A fitted model's guesses for known or invented materials (not simulated directly).

ML-r²SCAN+rVV10 run on Hg3SbS4Br [P63mc] finished: C44 = 8 GPa
ML-DFT (r2SCAN) run on IrPd3V4 [P4/mmm] finished: C44 = 114 GPa
ML-DFT (r2SCAN) run on Ta6NbW5 [Immm] finished: C44 = 66 GPa
ML-DFT (r2SCAN) run on MnAl3Zn4Pt4 [Cmmm] finished: C44 = 65 GPa